Properties predicted by machine learning for known or invented materials (not calculations).

At the ML-r2SCAN+U level, the triclinic Co1 Cr3 O24 P6 Te2(11$\bar{1}$) surface (P1) shows an ionization potential of 6.65 eV.
According to ML-r2SCAN+U+rVV10, the tetragonal As2 Fe1 O4(110) surface (P4$_2$/mbc) has an ionization potential of 5.12 eV.
According to ML-r²SCAN, the cubic Hf1 Ni2 O6 Ti1(100) surface (Fm$\bar{3}$m) has an ionization potential of 5.94 eV.
At the ML-r²SCAN level, the monoclinic Al2 C1 Ga1 N5 Zn1(100) surface (P2$_1$) shows an ionization potential of 5.64 eV.
At the ML-r²SCAN level, the (111) surface of CaBeTi2O6 (Pmc21) shows an ionization potential of 6.65 eV.
At the ML-r²SCAN level, the trigonal Be1 Cd1 S1 Se1(11$\bar{2}$0) surface (P3m1) shows an ionization potential of 6.01 eV.
According to ML-r²SCAN, the triclinic Li2 Rb1 S4 V1(100) surface (P$\bar{1}$) has an ionization potential of 5.48 eV.
According to ML-r²SCAN, the orthorhombic In1 Sc1 Se3(011) surface (Fddd) has an ionization potential of 5.94 eV.
At the ML-r²SCAN level, the (111) surface of TlInO3 (Ibca) shows an ionization potential of 6.46 eV.
According to ML-r²SCAN, the (110) face of monoclinic TaBO$_4$ (tantalum borate) (C2/m) has an ionization potential of 7.51 eV.
At the ML-r2SCAN+rVV10 level, the orthorhombic In4 O6 S3 Sc2(010) surface (Imm2) shows an ionization potential of 6.39 eV.
At the ML-r²SCAN level, the tetragonal Cd1 Mg2 Ra1 S4(102) surface (I$\bar{4}$2m) shows an ionization potential of 5.52 eV.
According to ML-r²SCAN, the orthorhombic B1 Sc3 Se6(110) surface (Cmc2$_1$) has an ionization potential of 5.80 eV.
At the ML-r²SCAN level, the triclinic O16 Th7 Zr1($\bar{1}$11) surface (P$\bar{1}$) shows an ionization potential of 6.04 eV.
At the ML-r2SCAN+rVV10 level, the (100) surface of Ru2Te3Se3 (Fdd2) shows an ionization potential of 4.84 eV.
At the ML-r2SCAN+rVV10 level, the monoclinic As2 Ba1 O8 Tc1(20$\bar{1}$) surface (C2/m) shows an ionization potential of 5.98 eV.
According to ML-r2SCAN+rVV10, the (20$\bar{1}$) face of monoclinic InSe (indium monoselenide) (C2/m) has an ionization potential of 5.57 eV.
According to ML-r2SCAN+rVV10, the (102) surface of NaHgBr3 (Pnma) has an ionization potential of 6.77 eV.
At the ML-r²SCAN level, the monoclinic Be1 K4 O1 S2(102) surface (P2$_1$/c) shows an ionization potential of 2.92 eV.
At the ML-r²SCAN level, the orthorhombic Bi2 La2 O3 Te3(210) surface (P2$_1$2$_1$2$_1$) shows an ionization potential of 4.61 eV.
According to ML-r2SCAN+rVV10, the orthorhombic P2 Sn1(100) surface (Pna2$_1$) has an ionization potential of 5.17 eV.
At the ML-r2SCAN+rVV10 level, the (100) surface of Tl2SiSe3 (P-1) shows an ionization potential of 5.07 eV.
According to ML-r²SCAN, the rhombohedral Cl12 Ni1 Pd7(11$\bar{2}$0) surface (R$\bar{3}$) has an ionization potential of 6.30 eV.
At the ML-r²SCAN level, the orthorhombic Dy1 Na1 O4 Si1(010) surface (Pnma) (remark: 4f levels left out) shows an ionization potential of 5.52 eV.
According to ML-r2SCAN+rVV10, the monoclinic Ac1 K2 Pu1 S4(001) surface (P2/m) has an ionization potential of 2.04 eV.
According to ML-r²SCAN, the orthorhombic Cd3 O9 Y4(100) surface (Pnma) has an ionization potential of 5.44 eV.
According to ML-r²SCAN, the orthorhombic Cu1 Na1 Se3 Zr1(010) surface (Cmcm) has an ionization potential of 3.15 eV.
At the ML-r²SCAN level, the tetragonal S5 Si1 V2(001) surface (I4$_1$/amd) shows an ionization potential of 5.55 eV.
At the ML-r²SCAN level, the tetragonal Hf1 O6 Si2(110) surface (P4$_2$/mnm) shows an ionization potential of 7.75 eV.
According to ML-r²SCAN, the (221) surface of La7YAl8O24 (Pm-3m) has an ionization potential of 6.19 eV.
According to ML-r2SCAN+rVV10, the (101) surface of Ti2TcO6 (P2/m) has an ionization potential of 6.39 eV.
According to ML-r2SCAN+U, the cubic Hf1 Ni3 O26 Ta6 Th3(100) surface (Pa$\bar{3}$) has an ionization potential of 6.55 eV.